Estimated by a model fitted to DFT

the V₃Sb (110)/LiAlGe (110) interface was studied in ML-r2SCAN+rVV10 (remark: this method failed a lab check: work of separation), where its ideal work of separation equals 3.08 J m⁻².

Within ML-r2SCAN+rVV10, P6/mmm ThNi2(10-11) on R-3 TiNb3O6(10-11) (remark: this method failed a lab check: work of separation) is found to have an ideal work of separation of 1.71 J m⁻².

the RhTe (10-10)/LaGa₂ (10-12) interface was studied in ML-r2SCAN+rVV10, where its ideal work of separation equals 1.63 J m⁻².

the GdAlO₃ (110)/RuAs₂ (010) interface was studied in ML-r2SCAN+rVV10, where its ideal work of separation equals 1.02 J m⁻².

Within ML-r2SCAN+rVV10, F-43m NdPdBi(100) on Fm-3m GeTe(100) is found to have an ideal work of separation of 1.09 J m⁻².

Within ML-r2SCAN+rVV10, the TaB₂ (10-11)/TiB (210) interface is found to have an ideal work of separation of 3.81 J m⁻².

Within ML-r2SCAN+rVV10, P63/mmc Zr2InN(0001) on Fm-3m Ir(100) is found to have an ideal work of separation of 6.72 J m⁻².

the Cu₂HgSiTe₄ (001)/AgLaOS (102) interface was studied in ML-r2SCAN+rVV10, where its ideal work of separation equals 0.61 J m⁻².

Within ML-r2SCAN+rVV10, the In (101)/DyH₂ (111) interface is found to have an ideal work of separation of 1.38 J m⁻².

the VNi₃ (112)/hexagonal MoS₂ (0001) interface was studied in ML-r2SCAN+rVV10 (remark: this method failed a lab check: work of separation), where its ideal work of separation equals 1.43 J m⁻².

the BiCuS₂ (100)/CdBr₂ (0001) interface was studied in ML-r2SCAN+rVV10, where its ideal work of separation equals 0.26 J m⁻².

Within ML-r2SCAN+rVV10, the SrSn₂As₂ (0001)/Sr₂Sn (100) interface (remark: this method failed a lab check: work of separation) is found to have an ideal work of separation of 0.68 J m⁻².

Within ML-r2SCAN+rVV10, Fm-3m ZrN(100) on Cmcm CrB(010) is found to have an ideal work of separation of 2.93 J m⁻².

Within ML-r2SCAN+rVV10, the LaOS (110)/LiO (10-10) interface is found to have an ideal work of separation of 1 J m⁻².

Within ML-r2SCAN+rVV10, the LaZn₅ (11-21)/LuPd (100) interface is found to have an ideal work of separation of 2.75 J m⁻².

Pbcn V2C(010) on Fm-3m TiC(100) was studied in ML-r2SCAN+rVV10, where its ideal work of separation equals 3.46 J m⁻².